Estimated by a model fitted to DFT

When P6₂22 NbSi₂(0001) with an I4/mcm Ta₂Ni(110) overlayer is calculated with ML-predicted r2SCAN+rVV10, the interface separation energy is 5.72 J m-2.

When R-3m B13C2(0001) on P3221 SiO2(10-10) is calculated with ML-predicted r2SCAN+rVV10 (remark: this method failed a lab check: work of separation), the interface separation energy is 3.92 J m-2.

When Cmcm DyCl₃(010) with a Pa3̄ CuS₂(110) overlayer is calculated with ML-predicted r2SCAN+rVV10 (remark: this method failed a lab check: work of separation), the interface separation energy is 0.15 J m-2.

When Fm3̄m NdTe(100) with a R3̄m LiPb(112̄0) overlayer is calculated with ML-predicted r2SCAN+rVV10, the interface separation energy is 0.71 J m-2.